Calculated results with some random noise added

approximate HSE06 run on HfO2 (hafnia) (Pca21, #29), C_O–La_Hf pair finished: charge-state transition level (0/−1) referenced to the VBM = 3.59 eV
approximate HSE06 run on wurtzite GaN (P63mc), In on Ga's site next to Li on Ga's site finished: charge-state transition level (+1/0) referenced to the VBM = 0.91 eV
approximate HSE06 run on sapphire (aluminum oxide), Ca_Al–Ga_Al pair finished: Eb (neutral defects, > 0 is attractive) = 0.08 eV
approximate HSE06 run on c-silicon, In_Si–v_Si pair finished: Eb (In_Si^{-1} + v_Si^{+1} ⇌ (In_Si-v_Si)^{0}, > 0 is attractive) = 2.87 eV
approximate HSE06 run on beta-Ga2O3 (C2/m), S on O's site next to interstitial H finished: charge-state transition level (+3/+1) referenced to the VBM = 1.4 eV
approximate HSE06 run on HfZrO4 (HZO) (Pc, #7), C_O, ordered mixed crystal (remark: the host may rearrange around C_O(+6); C_O(+6) may not be converged; the host may rearrange around C_O(+4)) finished: charge-state transition level (+6/+4) referenced to the VBM = 2.53 eV